Compound; Space group; Method; Optical reflectivity R at 650 nm [%]
Zn4Pd8La; I4/mmm, #139; ML-r²SCAN; 55.8
Ga2Pd3Y; P-4m2, #115; ML-r²SCAN; 63.6
Cr6Co2HgSe13; C2/m; ML-r²SCAN; 37.3
Mg3Li12Si4; I-43d, #220; ML-r²SCAN; 50.3
La7CoBiAs; Pnma; ML-r²SCAN; 53.9
Pd3Pb2Se2; R-3m; ML-r²SCAN; 48.5
ZrAg2F; P4/mmm, #123; ML-r²SCAN; 54.9
Cu15Zr2Ca3; P-31m, #162; ML-r²SCAN; 65.2
Pd6Ga9In10Sc4Y6; Pnma, #62; ML-r²SCAN; 57.3
CaRh2Ge2; P4/nmm; ML-r²SCAN; 63.7
Mn4SiAsP2; Pmm2, #25; ML-r²SCAN; 51.0
CuDySi; P6_3/mmc, #194; ML-r²SCAN; 63.5
In4GeC2S; P-6m2, #187; ML-r²SCAN; 43.5
TiMg3; Fm-3m; ML-r²SCAN; 58.7
CaLaSi3; Pbam, #55; ML-r²SCAN; 48.8
MgSrP; Pnma, #62; ML-r²SCAN; 24.8
Ir2CaGeAs; I4mm, #107; ML-r²SCAN; 47.6
SrCe3Fe2; C2/m; ML-r²SCAN; 54.4
Y3Ge2Co9; Immm, #71; ML-r²SCAN; 57.9
GaNiTiY; F-43m, #216; ML-r²SCAN; 43.8
Sb4MgSe2Sn; P-1, #2; ML-r2SCAN+rVV10; 53.4
Mg3Y5B60S2; P4/mmm, #123; ML-r²SCAN; 17.5
ordered Sc3In0.5Ga1.5Te4; C2/m, #12; ML-r2SCAN+rVV10; 42.7
Zn6Hf2Mg; P6/mmm, #191; ML-r²SCAN; 57.8